Estimates from a network trained on simulations for possibly hypothetical materials:

Q: What does ML-r²SCAN give for Ti₄AgC₂S in No. 187?
A: The Poisson ratio is 0.274.

Q: What does ML-r²SCAN give for Al₄Fe₇SiSb₁₄Ir₇ in No. 148?
A: The Poisson ratio is 0.259.

Q: What does ML-r²SCAN give for MgHf₃Co₈ in No. 156?
A: The Poisson ratio is 0.395.

Q: What does ML-r2SCAN+rVV10 give for Si₃H₂AgN₃O₃ in No. 14?
A: The Poisson ratio is 0.284.